Estimates for ideal, clean interfaces

| compound | functional | remark | work of separation [J/m²] |
|---|---|---|---|
| Fm-3m YH2(110) on I41/amd HfSiO4(101) | ML-predicted r2SCAN+rVV10 | this method failed a lab check: work of separation | 2.14 |
| Fd-3m YPt2(111) on Pm-3m TmTl(111) | ML-predicted r2SCAN+rVV10 | - | 3.43 |
| monoclinic BaBiO$_{3}$ (10$\bar{1}$)/cubic Cs$_{2}$GeF$_{6}$ (110) | ML-predicted r2SCAN+rVV10 | - | 0.71 |
| Fm-3m LaMg3(110) on Cmcm ZrGe2(001) | ML-predicted r2SCAN+rVV10 | - | 2.3 |
| tetragonal Ba$_{2}$OTe (001)/tetragonal Sr$_{4}$As$_{2}$O (001) | ML-predicted r2SCAN+rVV10 | - | 0.82 |
| rhombohedral KLuS$_{2}$ (0001)/cubic ZnS (111)A | ML-predicted r2SCAN+rVV10 | - | 0.4 |
| orthorhombic ZrGe$_{2}$ (001)/tetragonal BiOF (001) | ML-predicted r2SCAN+rVV10 | this method failed a lab check: work of separation | 1.02 |
| I4/mcm Ni2B(101) on Fm-3m NbN(100) | ML-predicted r2SCAN+rVV10 | - | 3.21 |
| film of cubic Cs2PtCl6(100) on monoclinic HfZrO4(001) [ferroelectric hafnia (100)] | ML-predicted r2SCAN+rVV10 | - | 0.24 |
| hexagonal La (0001)/hexagonal Na$_{3}$P (0001) | ML-predicted r2SCAN+rVV10 | this method failed a lab check: work of separation | 0.88 |
| tetragonal IrO$_{2}$ (110)/cubic V (100) | ML-predicted r2SCAN+rVV10 | - | 5.35 |
| cubic Al (111)/tetragonal BaMoO$_{4}$ (112) | ML-predicted r2SCAN+rVV10 | this method failed a lab check: work of separation | 0.65 |